Estimated by a model fitted to DFT

baddeleyite-type HfO2, extra, interstitial Fe atom next to an extra, interstitial O atom by surrogate HSE06 (remark: shallow levels aren't counted) -> transition level above valence band (+3/+2) 1.35 eV